Learned estimates of DFT results for materials that may not exist.

When WC on ZnS(001) is calculated with ML-r2SCAN with HSE06 band edges (remark: this method failed a lab check), the electron barrier is 1.2 eV.
When ordered Ba0.125Ca0.875 [Cmcm] is calculated with ML-r²SCAN, the predicted band gap is 0.0 eV.